Rough figures, taken from calculations and perturbed at random

With approximate HSE, we obtain for the B_Si–O_i center in zinc-blende GeSi (ordered alloy) (remark: B_Si(-1) can rearrange into a lower defect) a binding energy of the complex (EF at the VBM, positive means attraction) of 0.01 eV.